Approximate values from a learned model for known or invented materials

* CsScMnTe3 [Cmcm, no. 63]: ML-hybrid DFT (HSE06) estimated minimum direct band gap 1.90 eV
* LiSr2SbO [P4/mmm, no. 123]: ML-r2SCAN+rVV10 shifted to the HSE06 gap birefringence at 589 nm 0.27